Rough figures, taken from calculations and perturbed at random.

The approximate HSE06 number for the association energy (neutral pair from neutral constituents, > 0 is attractive) of the magnesium–niobium complex (Mg_Ti–Nb_Ti) in anatase TiO2 is about 2.79 eV.
According to approximate r²SCAN+rVV10 with HSE06 band edges, the ΦBp for Sn (110)/B4C (010) (remark: this method failed a lab check: a barrier's change between two metals on one substrate) equals about 2.05 eV.
In approximate HSE06, the partition energy in In0.5Al0.5As relative to In0.5Ga0.5As associated with the In0.5Al0.5As/In0.5Ga0.5As(001) heterostructure with an interfacial As atom replaced by O (1.44×10¹⁴ per cm²) is -0.9 eV.
In approximate HSE06, the association energy (neutral pair from neutral constituents, > 0 is attractive) associated with the lithium–tin complex (Li_Zn–Sn_Ga) in InGaZnO4 (P2/m, no. 10, an ordered alloy) is 2.42 eV.
For the hafnium–silicon complex (Hf_Y–Si_Y) in bixbyite Y2O3, approximate r2SCAN gives the (1-/2-) defect level above the top of the valence band as about 4.5 eV.
The approximate HSE06 result for the metastable (1+/0) defect level above the top of the valence band of a zirconium-for-scandium substitution (Zr_Sc) in bixbyite Sc2O3 is about 5.44 eV.
The approximate HSE06 functional places the (1-/2-) defect level above the top of the valence band for the fluorine–strontium complex (F_O–Sr_Hf) in baddeleyite-type HfO2 (remark: at or just beyond a band edge in HSE06) at about 6.2 eV.
The entry for the hafnium–potassium complex (Hf_Si–K_i) in quartz (SiO2) (P3221, no. 154) (remark: the host may rearrange around Hf_Si–K_i(0)) records the approximate HSE06 metastable (1+/0) defect level above the top of the valence band as 6.7 eV.
Density functional theory with approximate r2SCAN puts the solute segregation energy ΔE_seg referenced to a bulk-like site in Si for the Si/Si0.75Ge0.25(001) heterostructure with Bi replacing an interfacial Ge or Si atom (0.83×10¹⁴ per cm²) (remark: the alloy is an ordered stand-in) at 0.0 eV.
For reference, the approximate HSE06+SOC valence-band offset (AlN minus In0.25Al0.625Ga0.125N) for AlN/In0.25Al0.625Ga0.125N on GaN(0001) (remark: this method failed a lab check: barrier for holes) is about -0.2 eV.
Estimated ΦBp for the Cu/CdSe (000-1) interface (remark: this method failed a lab check: a barrier's change between two contacts on one III–V crystal; this method failed a lab check: a barrier's change between two nitrides or other such compounds on Si or Ge) (approximate r²SCAN with HSE06 band edges): 1.28 eV.
If you need the solute segregation energy ΔE_seg referenced to a bulk-like site in Si for substitutional Sn on Ge or Si sites at the Si0.5Ge0.5/Si(001) interface (1.69×10¹⁴ per cm²) (remark: the alloy is an ordered stand-in), approximate r2SCAN gives about 0.0 eV.
